Estimates for ideal, clean interfaces

- film of molybdenum phosphide (101̄0) [P6̄m2] on Hf₂N₂S (011̄1) [P3̄m1]: ML-estimated r2SCAN+rVV10 (remark: this method failed a lab check: work of separation) work of separation 1.04 J/m²
- film of cobalt (100) [Fm3̄m] on Nb₃Al₂C (100) [P4₁32]: ML-estimated r2SCAN+rVV10 work of separation 4.23 J/m²